Values estimated by a neural network for known or invented materials:

| crystal | space group | functional | permittivity at 633 nm (ε2) |
|---|---|---|---|
| ZrIr6Si5 | Immm, orthorhombic | ML-r²SCAN | 15.3 |
| Hf3Co4RhW2 | P2/m, monoclinic | ML-r²SCAN | 28.3 |
| Sr2PdAu3Ni4 | P-4m2, tetragonal | ML-r2SCAN+rVV10 | 16.6 |
| SrCu6W6 | Immm, orthorhombic | ML-r²SCAN | 25.7 |